| crystal | method | result |
|---|---|---|
| MoTe$_2$ monolayer/Fe(100) interface | ML-r2SCAN+rVV10 | unrelaxed separation energy per unit area 1.2 J/m² |
| interface between AuZn and ZnO(10$\bar{1}$0) | ML-r2SCAN | specific interfacial energy 0.7 J/m² |